At the ML model of the study of adsorption in HSE06+D4 (starting from r2SCAN's structures) level, a (001)-oriented surface of Al₂GaNi₂ (space group #107) shows a H adsorption energy (HSE06+D4) of -0.47 eV.

At the ML-RPBE level, the (110) surface of CaIrGa3Al (space group Pna21) shows a H adsorption energy (RPBE) of -0.31 eV.

At the ML-r2SCAN level, a (100)-oriented surface of N₃Sn₂ (space group #63) shows a r2SCAN-calculated fluorine adsorption energy ΔE_F of -0.04 eV.

According to ML-RPBE, a (001)-oriented surface of Ni₃Pt₄Zn (space group #139) has a H adsorption energy (RPBE) of -0.23 eV.

At the ML-r2SCAN level, a (110)-oriented surface of GeHfIr₃Si₃Ti₂ (space group #127) shows an adsorption energy of OOH calculated with the r²SCAN functional of 1.99 eV.

According to an ML model of the study of adsorption in HSE06 (starting from r2SCAN's structures), a (116)-oriented surface of tristrontium aluminate (Sr₃Al₂O₆) (space group #139) has a fluorine adsorption energy calculated with the HSE06 hybrid functional of -0.29 eV.

According to ML-RPBE, a (112)-oriented surface of Ga₃NiTm (space group #107) has a N adsorption energy (RPBE) of -0.23 eV.

At the ML-RPBE level, a (131)-oriented surface of LaSn₇Y₂ (space group #65) shows a Cl adsorption energy (RPBE) of -1.92 eV.

At the ML-r2SCAN level, a (120)-oriented surface of GeIr₆O₁₂ (space group #85) shows a r2SCAN-calculated oxygen adsorption energy ΔE_O of 0.84 eV.

According to an ML model of the study of adsorption in HSE06+D4 (starting from r2SCAN+rVV10's structures), a (001)-oriented surface of CeLaLi₂Se₄ (space group #10) has a H adsorption energy (HSE06+D4) of 0.81 eV.

At the ML-r2SCAN level, a (116)-oriented surface of AsCaIr (space group #109) shows a r2SCAN-calculated fluorine adsorption energy ΔE_F of -1.81 eV.

At the ML-RPBE level, a (101)-oriented surface of AuPd₆Zn₂ (space group #136) shows a H adsorption energy (RPBE) of -0.33 eV.